{"formula": "Ag5SbTe4", "sg": "#12", "xc": "ML-r²SCAN+rVV10", "predicted electronic band gap [eV]": 0.00}
{"formula": "Ba7Zn2Nb6O24", "sg": "R-3m", "xc": "ML-HSE06", "predicted electronic band gap [eV]": 4.33}
{"formula": "Tb2Zr2O5Te2", "sg": "#139", "xc": "ML-r2SCAN", "remark": "without LO-TO splitting", "highest phonon wavenumber at q = 0 (without LO–TO splitting) [1/cm]": 816}
{"formula": "ScPt9In2", "sg": "P4/mmm", "xc": "ML-r2SCAN", "ΔH_f [eV/atom]": -0.66}
{"formula": "cubic BAs(110) covered by cubic Laves phase PrMg2(100)", "xc": "ML-r²SCAN+rVV10", "remark": "this method failed a lab check", "ideal work of separation (W_sep) [J/m^2]": 2.13}
{"formula": "Tl2Ge7Ga3", "sg": "#139", "xc": "ML-r2SCAN", "electron-phonon resistivity at 300 K [μΩ-cm]": 48}
{"formula": "MgGaCrO4", "sg": "#119", "xc": "ML-r2SCAN", "predicted electronic band gap [eV]": 2.81}
{"formula": "CsKAs", "sg": "#166", "case": "K self-interstitial", "xc": "ML-DD-RSH-CAM", "remark": "further charges may be stable", "trap level E_t − E_v (+1/0) [eV]": 1.32}